{"compound": "C4H5CoN9", "space_group": "P2_1/c", "method": "ML-DD-r²SCANH", "estimated band gap [eV]": 4.25}